At the ML-HSE06 with spin–orbit coupling level, In0.3125Ga0.6875As0.625P0.375/Al0.5Ga0.5As0.75P0.25 on GaAs(001) (remark: this method failed a lab check) shows an electron barrier from the first layer into the second of 0.32 eV.
According to ML-HSE06 with spin–orbit coupling, the interface of In<sub>x</sub>Al<sub>1−x</sub>As (x = 0.625) with Zn<sub>x</sub>Cd<sub>1−x</sub>Se (x = 0.5) (substrate: GaSb(001)) (remark: this method failed a lab check) has an electron barrier from the first layer into the second of 0.02 eV.
According to ML-HSE06 with spin–orbit coupling, the interface of CdS<sub>1−x</sub>Se<sub>x</sub> (x = 0.125) with In<sub>0.1875</sub>Al<sub>0.8125</sub>As<sub>0.6875</sub>Sb<sub>0.3125</sub> (substrate: Zn<sub>0.625</sub>Cd<sub>0.375</sub>Se(001)) (remark: this method failed a lab check) has an electron barrier from the first layer into the second of 1.03 eV.
At the ML-HSE06 with spin–orbit coupling level, the interface of GaAs with Si<sub>0.5</sub>Ge<sub>0.375</sub>Sn<sub>0.125</sub> (substrate: GaAs(110)) (remark: this method failed a lab check) shows an electron barrier from the first layer into the second of -0.15 eV.
According to ML-HSE06 with spin–orbit coupling, the interface of Al<sub>x</sub>Ga<sub>1−x</sub>P (x = 0.875) with In<sub>x</sub>Ga<sub>1−x</sub>As (x = 0.4375) (substrate: ZnS(110)) (remark: this method failed a lab check) has an electron barrier from the first layer into the second of -0.14 eV.
At the ML-HSE06 with spin–orbit coupling level, the interface of In<sub>x</sub>Ga<sub>1−x</sub>As (x = 0.5625) with AlAs<sub>1−x</sub>Sb<sub>x</sub> (x = 0.1875) (substrate: AlAs<sub>0.25</sub>Sb<sub>0.75</sub>(001)) (remark: this method failed a lab check) shows an electron barrier from the first layer into the second of 0.77 eV.
At the ML-HSE06 with spin–orbit coupling level, the interface of In<sub>0.8125</sub>Al<sub>0.1875</sub>As<sub>0.4375</sub>P<sub>0.5625</sub> with AlAs<sub>1−x</sub>Sb<sub>x</sub> (x = 0.5) (substrate: InP(110)) (remark: this method failed a lab check) shows an electron barrier from the first layer into the second of 0.51 eV.
At the ML-HSE06 with spin–orbit coupling level, the interface of AlP<sub>1−x</sub>Sb<sub>x</sub> (x = 0.75) with In<sub>0.125</sub>Al<sub>0.875</sub>As<sub>0.875</sub>P<sub>0.125</sub> (substrate: Zn<sub>0.5625</sub>Cd<sub>0.4375</sub>Se(001)) (remark: this method failed a lab check) shows an electron barrier from the first layer into the second of -0.14 eV.
According to ML-HSE06 with spin–orbit coupling, the interface of Al<sub>x</sub>Ga<sub>1−x</sub>As (x = 0.75) with Al<sub>x</sub>Ga<sub>1−x</sub>P (x = 0.875) (substrate: In<sub>0.0625</sub>Al<sub>0.9375</sub>P(001)) (remark: this method failed a lab check) has an electron barrier from the first layer into the second of -0.23 eV.
According to ML-HSE06 with spin–orbit coupling, Si0.4375Ge0.53125Sn0.03125/Si0.59375Ge0.40625 on Ge(110) (remark: this method failed a lab check) has an electron barrier from the first layer into the second of -0.12 eV.
At the ML-HSE06 with spin–orbit coupling level, the interface of InP<sub>1−x</sub>Sb<sub>x</sub> (x = 0.5625) with In<sub>0.0625</sub>Ga<sub>0.9375</sub>As<sub>0.3125</sub>Sb<sub>0.6875</sub> (substrate: GaSb(001)) (remark: this method failed a lab check) shows an electron barrier from the first layer into the second of 0.03 eV.
At the ML-HSE06 with spin–orbit coupling level, the interface of Hg<sub>x</sub>Cd<sub>1−x</sub>Te (x = 0.25) with Zn<sub>0.0625</sub>Cd<sub>0.5625</sub>Mg<sub>0.375</sub>S<sub>0.375</sub>Te<sub>0.625</sub> (substrate: GaSb(110)) (remark: this method failed a lab check) shows an electron barrier from the first layer into the second of 0.22 eV.
According to ML-HSE06 with spin–orbit coupling, Al0.5Ga0.5Sb/In0.5625Ga0.4375As0.875P0.125 on InP(001) (remark: this method failed a lab check) has an electron barrier from the first layer into the second of -0.85 eV.
According to ML-HSE06 with spin–orbit coupling, the interface of Al<sub>x</sub>Ga<sub>1−x</sub>N (x = 0.9375) with In<sub>0.1875</sub>Al<sub>0.625</sub>Ga<sub>0.1875</sub>N (substrate: Al<sub>0.1875</sub>Ga<sub>0.8125</sub>N(10−10)) (remark: this method failed a lab check) has an electron barrier from the first layer into the second of -0.99 eV.
According to ML-HSE06 with spin–orbit coupling, the interface of In<sub>0.9375</sub>Al<sub>0.0625</sub>As<sub>0.9375</sub>Sb<sub>0.0625</sub> with In<sub>x</sub>Ga<sub>1−x</sub>As (x = 0.3125) (substrate: AlAs<sub>0.25</sub>Sb<sub>0.75</sub>(001)) (remark: this method failed a lab check) has an electron barrier from the first layer into the second of 0.03 eV.
At the ML-HSE06 with spin–orbit coupling level, the interface of ZnTe with GaAs (substrate: GaSb(110)) (remark: this method failed a lab check) shows an electron barrier from the first layer into the second of -1.53 eV.
According to ML-HSE06 with spin–orbit coupling, GaAs0.3125Sb0.6875/GaAs0.1875Sb0.8125 on GaSb(001) (remark: this method failed a lab check) has an electron barrier from the first layer into the second of 0.11 eV.
At the ML-HSE06 with spin–orbit coupling level, the interface of Mg<sub>x</sub>Zn<sub>1−x</sub>O (x = 0.1875) with In<sub>0.125</sub>Al<sub>0.625</sub>Ga<sub>0.25</sub>N (substrate: ZnO(0001)) (remark: this method failed a lab check) shows an electron barrier from the first layer into the second of 0.42 eV.
According to ML-HSE06 with spin–orbit coupling, the interface of Al<sub>0.125</sub>Ga<sub>0.875</sub>As<sub>0.8125</sub>P<sub>0.1875</sub> with In<sub>0.125</sub>Ga<sub>0.875</sub>As<sub>0.5625</sub>P<sub>0.4375</sub> (substrate: GaAs(110)) (remark: this method failed a lab check) has an electron barrier from the first layer into the second of -0.08 eV.
At the ML-HSE06 with spin–orbit coupling level, the interface of InN with Al<sub>x</sub>Ga<sub>1−x</sub>N (x = 0.375) (substrate: GaN(0001)) (remark: this method failed a lab check) shows an electron barrier from the first layer into the second of 1.69 eV.
At the ML-HSE06 with spin–orbit coupling level, the interface of In<sub>x</sub>Ga<sub>1−x</sub>As (x = 0.125) with Al<sub>0.25</sub>Ga<sub>0.75</sub>As<sub>0.125</sub>Sb<sub>0.875</sub> (substrate: InP(001)) (remark: this method failed a lab check) shows an electron barrier from the first layer into the second of 0.80 eV.
At the ML-HSE06 with spin–orbit coupling level, the interface of In<sub>x</sub>Al<sub>1−x</sub>P (x = 0.875) with In<sub>0.4375</sub>Ga<sub>0.5625</sub>As<sub>0.5625</sub>P<sub>0.4375</sub> (substrate: InP(110)) (remark: this method failed a lab check) shows an electron barrier from the first layer into the second of -0.31 eV.
According to ML-HSE06 with spin–orbit coupling, the interface of Al<sub>0.125</sub>Ga<sub>0.875</sub>As<sub>0.8125</sub>P<sub>0.1875</sub> with Ge (substrate: GaAs(001)) (remark: this method failed a lab check) has an electron barrier from the first layer into the second of -0.16 eV.
According to ML-HSE06 with spin–orbit coupling, the interface of InP with Hg<sub>0.25</sub>Cd<sub>0.3125</sub>Mg<sub>0.4375</sub>S<sub>0.75</sub>Se<sub>0.25</sub> (substrate: InP(110)) (remark: this method failed a lab check) has an electron barrier from the first layer into the second of -0.14 eV.
At the ML-HSE06 with spin–orbit coupling level, the interface of Zn<sub>x</sub>Cd<sub>1−x</sub>S (x = 0.8125) with Al<sub>x</sub>Ga<sub>1−x</sub>As (x = 0.6875) (substrate: ZnSe(110)) (remark: this method failed a lab check) shows an electron barrier from the first layer into the second of 0.45 eV.
According to ML-HSE06 with spin–orbit coupling, the interface of CdS<sub>1−x</sub>Se<sub>x</sub> (x = 0.5) with In<sub>0.6875</sub>Al<sub>0.3125</sub>As<sub>0.875</sub>Sb<sub>0.125</sub> (substrate: GaSb(110)) (remark: this method failed a lab check) has an electron barrier from the first layer into the second of 0.07 eV.
According to ML-HSE06 with spin–orbit coupling, Au/Si0.15625Ge0.84375 on Si(110) (remark: this method failed a lab check) has an electron barrier from the first layer into the second of 0.18 eV.
At the ML-HSE06 with spin–orbit coupling level, the interface of Hg<sub>x</sub>Cd<sub>1−x</sub>S (x = 0.125) with In<sub>0.75</sub>Al<sub>0.25</sub>As<sub>0.4375</sub>P<sub>0.5625</sub> (substrate: In<sub>0.875</sub>Al<sub>0.125</sub>As(001)) (remark: this method failed a lab check) shows an electron barrier from the first layer into the second of 0.38 eV.
At the ML-HSE06 with spin–orbit coupling level, the interface of ZnSe<sub>1−x</sub>Te<sub>x</sub> (x = 0.3125) with Cd<sub>0.875</sub>Mg<sub>0.125</sub>S<sub>0.8125</sub>Te<sub>0.1875</sub> (substrate: GaSb(001)) (remark: this method failed a lab check) shows an electron barrier from the first layer into the second of -0.41 eV.
According to ML-HSE06 with spin–orbit coupling, the interface of CdTe with In<sub>0.5</sub>Ga<sub>0.5</sub>As<sub>0.375</sub>Sb<sub>0.625</sub> (substrate: GaSb(001)) (remark: this method failed a lab check) has an electron barrier from the first layer into the second of -0.56 eV.
At the ML-HSE06 with spin–orbit coupling level, the interface of Zn<sub>x</sub>Mg<sub>1−x</sub>S (x = 0.375) with GaAs<sub>1−x</sub>P<sub>x</sub> (x = 0.0625) (substrate: Si(110)) (remark: this method failed a lab check) shows an electron barrier from the first layer into the second of -0.18 eV.
At the ML-HSE06 with spin–orbit coupling level, the interface of InP with GaAs<sub>1−x</sub>P<sub>x</sub> (x = 0.1875) (substrate: InP(001)) (remark: this method failed a lab check) shows an electron barrier from the first layer into the second of 0.00 eV.